Surrogate-model predictions

formula & functional & remark & work of separation [J/m^2] \\
\hline
Zr(0001) on Sb2O3(100) (valentinite structure) & ML-r2SCAN+rVV10 & this method failed a lab check: a work of adhesion's change between two substrates & 1.36 \\
HoTl(100) [Pm-3m]/AgAlTe$_{2}$(101) [I-42d] & ML-r2SCAN+rVV10 & this method failed a lab check: work of separation & 1.91 \\
VN(100) [Fm-3m]/AlB$_{2}$(0001) [P6/mmm] & ML-r2SCAN+rVV10 & - & 1.76 \\
P-421c Pd4S(001) on R-3m B6O(01-12) & ML-r2SCAN+rVV10 & this method failed a lab check: work of separation & 3.6 \\